Estimated by a model fitted to DFT

Crystal	Theory	Work of interfacial separation [J/m^2]
SrMg (100) (Pm-3m) on a Cu3Au (100) (Pm-3m) substrate	estimated r²SCAN+rVV10	2.48